Within ML-DFT (r2SCAN), a crystalline HfNbC2/a-Al2O3 stack (remark: a learned potential made the glass; this method failed a lab check) is found to have an effective work function of 3.9 eV.
Within ML-r2SCAN+rVV10, the neutral Te vacancy in orthorhombic Sc4OsTe [No. 62] (Te-rich chemical potentials) is found to have a formation energy of 4.2 eV.
the NaNbO3/Ba0.5Sr0.5Sn0.25Ti0.75O3 heterojunction, strained to LSAT (001) was studied in an ML model of a dielectric-dependent hybrid with spin–orbit coupling (remark: this method failed a lab check), where its electron barrier from the first layer into the second equals 0.4 eV.
Within ML-DFT (r2SCAN), monoclinic CaY2O4(1 0 0) surface [No. 15] (from the bulk band edges) is found to have an ionization energy of 4.8 eV.
Within ML-DFT (r2SCAN), amorphous 63HfO2–27MgO–10SiO2 (mol%) (remark: a learned potential made the glass) is found to have a static dielectric constant of 16.
monoclinic Lu2MgRuO6 [No. 14] was studied in ML-DFT (r2SCAN) (remark: without LO-TO splitting), where its highest zone-center phonon frequency equals 685 cm-1.
Ca2Ce4Ga12Mo9Pt3 [P-4m2] was studied in ML-DFT (r2SCAN), where its plasma frequency equals 1.8 eV.
Within ML-DFT (r2SCAN), amorphous Fe68Cr17B15 (remark: a learned potential made the glass) is found to have a formation energy of 0.2 eV/atom.